ML-r2SCAN gives V2Fe3Mn [P-6m2] a cohesive energy of the solid of 4.45 eV atom⁻¹.
ML-r²SCAN+rVV10 with HSE06 band edges gives the point defect Te_As in DyMgAsTe [R3m, rhombohedral] (in the growth that favours it most) (remark: further charges may be stable) a defect formation energy of the +1 charge state for EF at the valence band edge of -0.82 eV.
ML-r2SCAN predicts that AlRhBC [Cm] has a volume-specific absorption cross-section σ_abs/V of a small sphere in H₂O (700–1350 nm) of 7.88 μm²/μm³.
ML-r2SCAN predicts that WSmO3N [P-1, triclinic] has an ε_ionic of 11.9.